Estimated by a model fitted to DFT

## monoclinic ZrO2 (#14), I interstitial migration, 1- charge state
surrogate r2SCAN results
migration barrier: 1.75 eV